Neural-network predictions for materials that may not exist.

Compound & Symmetry & Theory & Enthalpy of formation [eV/atom] \\
\hline
monoclinic SmTiO2N & P21, no. 4 & ML-r2SCAN & -3.0 \\
orthorhombic Cu2GeTe2Se & Imm2, no. 44 & ML-r2SCAN+rVV10 & -0.1 \\
triclinic MgV3(TaO4)6 & P1, no. 1 & ML-r2SCAN+U & -2.8 \\
monoclinic Hf4Ti15Mn12Tc5Ru4 & C2/c, no. 15 & ML-r2SCAN & -0.3 \\
triclinic Bi8Ir6O23(O2) & P1, no. 1 & ML-HSE06 & -0.9 \\
tetragonal CH3BiO7S & P43, no. 78 & ML-r2SCAN+rVV10 & -1.3 \\
tetragonal TaNb6Ru & I4/mmm, no. 139 & ML-r2SCAN & -0.1 \\
Nd21GaBi7S43 & Pnnm & ML-r2SCAN+rVV10 & -1.9 \\